monoclinic Al1 Nb1 O4 (space group C2/m, No. 12) was studied in ML-HSE06, where its estimated band-gap energy equals 5.2 eV.

monoclinic Ag5 Pa1 S5 (space group C2/m, No. 12) was studied in ML-HSE06, where its estimated band-gap energy equals 1.5 eV.

tetragonal Cu1 Hg1 S4 Zn2 (space group I-42m, No. 121) was studied in ML-DD-RSH-CAM with spin-orbit coupling, where its estimated band-gap energy equals 1.1 eV.

orthorhombic Ge1 Hf3 S8 (space group Pmmm, No. 47) was studied in ML-HSE06, where its estimated band-gap energy equals 1.0 eV.

GaAlS2 (space group C2/c) was studied in ML-HSE06, where its estimated band-gap energy equals 2.1 eV.

rhombohedral Al12 Ge3 N20 Si1 Zn4 (space group R3m, No. 160) was studied in ML-DD-r2SCANH with spin-orbit coupling, where its estimated band-gap energy equals 3.8 eV.

tetragonal Cs2 F4 Hf1 I1 K1 Se1 (space group I4mm, No. 107) was studied in ML-HSE06, where its estimated band-gap energy equals 4.7 eV.

Within ML-HSE06, Rb2LiMnAs2 (space group Ibam) is found to have an estimated band-gap energy of 0.0 eV.

Within ML-HSE06, triclinic C11H11FCl2OS (space group P-1, No. 2) is found to have an estimated band-gap energy of 4.4 eV.

Within ML-HSE06, triclinic Bi2 S5 Si1 (space group P-1, No. 2) is found to have an estimated band-gap energy of 2.1 eV.

tetragonal Cs3 H4 Li1 (space group I-42m, No. 121) was studied in ML-HSE06, where its estimated band-gap energy equals 3.6 eV.

Within ML-GW (G0W0 from HSE06), tetragonal C1 Sc2 Se2 Ta2 (space group I4/mmm, No. 139) is found to have an estimated band-gap energy of 0.1 eV.

Within ML-HSE06, monoclinic Bi4 O11 V2 (space group Cm, No. 8) is found to have an estimated band-gap energy of 3.6 eV.

Within ML-HSE06, monoclinic Mg4 S1 Se1 Sr6 Te8 (space group C2/c, No. 15) is found to have an estimated band-gap energy of 2.7 eV.

CaBePd3O8 (space group R-3m) was studied in ML-HSE06, where its estimated band-gap energy equals 2.9 eV.

cubic O9 Se8 (space group Fm-3m, No. 225) was studied in ML-HSE06, where its estimated band-gap energy equals 2.3 eV.

Within ML-HSE06, AlTi15O32 (space group I-4m2) is found to have an estimated band-gap energy of 0.0 eV.

monoclinic Ge14 Mg17 Pd1 (space group Pm, No. 6) was studied in ML-HSE06, where its estimated band-gap energy equals 0.0 eV.

Within ML-DD-RSH-CAM with spin-orbit coupling, monoclinic Ba1 K1 S3 Y1 (space group C2/m, No. 12) is found to have an estimated band-gap energy of 3.9 eV.

trigonal Ga1 O20 Sb19 (space group P-3, No. 147) was studied in ML-HSE06, where its estimated band-gap energy equals 1.2 eV.

triclinic Al17 N3 Nd8 O45 Si3 Y4 (space group P1, No. 1) was studied in ML-HSE06 (remark: 4f levels left out), where its estimated band-gap energy equals 4.6 eV.

BaCa3Hf4O12 (space group Pm) was studied in ML-HSE06, where its estimated band-gap energy equals 5.9 eV.

Within ML-GW (G0W0 from r2SCAN), orthorhombic As2 Se3 Y4 (space group Immm, No. 71) is found to have an estimated band-gap energy of 1.3 eV.

Within ML-HSE06, tetragonal Bi1 Pt1 Sr1 (space group I4_1md, No. 109) is found to have an estimated band-gap energy of 0.0 eV.

Within ML-HSE06, tetragonal Br4 C2 Ce4 I1 (space group P4/nmm, No. 129) is found to have an estimated band-gap energy of 0.0 eV.

Cs4BiSb3 (space group P21) was studied in ML-HSE06, where its estimated band-gap energy equals 1.1 eV.

Within ML-HSE06, monoclinic K1 Li1 O4 Zn3 (space group Cm, No. 8) is found to have an estimated band-gap energy of 3.2 eV.

orthorhombic Ag1 Si2 (space group Pca2_1, No. 29) was studied in ML-HSE06, where its estimated band-gap energy equals 0.0 eV.

Within ML-G0W0 with spin-orbit coupling, Ga4GeSb2Se (space group I-42m) is found to have an estimated band-gap energy of 0.6 eV.

PdBr2 (space group R-3) was studied in ML-HSE06, where its estimated band-gap energy equals 2.1 eV.

rhombohedral In1 Se2 Y1 (space group R-3m, No. 166) was studied in ML-HSE06, where its estimated band-gap energy equals 1.1 eV.

Within ML-HSE06, monoclinic La1 O6 Sr2 U1 (space group P2_1/c, No. 14) is found to have an estimated band-gap energy of 3.9 eV.